{"compound": "monoclinic Sr2Y2Se5", "space_group": "P2_1/m", "method": "ML-DFT-r2SCAN", "total infrared intensity [km/mol]": 2573}
{"compound": "monoclinic BaSrMnInAs2", "space_group": "C2/c", "method": "ML-r2SCAN+rVV10 and HSE06", "total infrared intensity [km/mol]": 1291}
{"compound": "HoLiTe2", "space_group": "P-421m", "method": "ML-r2SCAN+rVV10 and r2SCAN", "total infrared intensity [km/mol]": 1326}
{"compound": "rhombohedral CaZr(SeO4)3", "space_group": "R3c", "method": "ML-DFT-r2SCAN", "total infrared intensity [km/mol]": 13947}
{"compound": "rhombohedral Fr6Rb4Ca10O15", "space_group": "R-3m", "method": "ML-r2SCAN+rVV10 and r2SCAN", "total infrared intensity [km/mol]": 14477}
{"compound": "orthorhombic DyAgSe2", "space_group": "P2_12_12_1", "method": "ML-DFT-r2SCAN", "total infrared intensity [km/mol]": 961}
{"compound": "tetragonal CaB2Cl8", "space_group": "I4_1/acd", "method": "ML-r2SCAN+rVV10 and r2SCAN", "total infrared intensity [km/mol]": 2981}
{"compound": "orthorhombic copper(II) tantalate", "space_group": "Pbcn", "method": "ML-r2SCAN+U+rVV10 and HSE06", "total infrared intensity [km/mol]": 12500}
{"compound": "monoclinic SrZn2(AsO4)2", "space_group": "P2_1/c", "method": "ML-r2SCAN and HSE06", "total infrared intensity [km/mol]": 6010}
{"compound": "triclinic Sr3Ni2O4F2", "space_group": "P-1", "method": "ML-r2SCAN and HSE06", "total infrared intensity [km/mol]": 5066}
{"compound": "MgZn2N2", "space_group": "P1", "method": "ML-DFT-r2SCAN", "total infrared intensity [km/mol]": 4115}
{"compound": "monoclinic Be2InB2SbO9", "space_group": "P2_1/c", "method": "ML-DFT-r2SCAN", "total infrared intensity [km/mol]": 13005}
{"compound": "monoclinic Y10O12(SeO4)3", "space_group": "C2", "method": "ML-DFT-r2SCAN", "total infrared intensity [km/mol]": 26615}
{"compound": "Y3Ag3SnS8", "space_group": "R-3m", "method": "ML-r2SCAN and HSE06", "total infrared intensity [km/mol]": 6196}
{"compound": "monoclinic SiGeAs4Se10", "space_group": "P2_1/m", "method": "ML-r2SCAN+rVV10 and r2SCAN", "total infrared intensity [km/mol]": 5230}
{"compound": "hexagonal Tm3NiGaS7", "space_group": "P6_3", "method": "ML-r2SCAN and HSE06", "total infrared intensity [km/mol]": 4630}
{"compound": "monoclinic Sc2SiS3", "space_group": "Cc", "method": "ML-DFT-r2SCAN", "total infrared intensity [km/mol]": 4442}
{"compound": "triclinic C6H12K2O12S2", "space_group": "P-1", "method": "ML-r2SCAN+rVV10 and r2SCAN", "total infrared intensity [km/mol]": 20701}
{"compound": "rhombohedral Li3ScZn2Cd2As10", "space_group": "R-3", "method": "ML-DFT-r2SCAN", "total infrared intensity [km/mol]": 4216}
{"compound": "Mg10Ge3O14F4", "space_group": "Pnnm", "method": "ML-DFT-r2SCAN", "total infrared intensity [km/mol]": 15275}
{"compound": "monoclinic TaNbH8N2O6", "space_group": "C2/c", "method": "ML-r2SCAN+rVV10 and r2SCAN", "total infrared intensity [km/mol]": 17557}
{"compound": "rhombohedral CrAlF6", "space_group": "R-3", "method": "ML-r2SCAN+U and HSE06", "total infrared intensity [km/mol]": 3124}
{"compound": "monoclinic ZnCrP2O7", "space_group": "P2_1/c", "method": "ML-DFT-r2SCAN", "total infrared intensity [km/mol]": 8022}
{"compound": "monoclinic Tm2MoO6", "space_group": "C2/c", "method": "ML-DFT-r2SCAN", "total infrared intensity [km/mol]": 8295}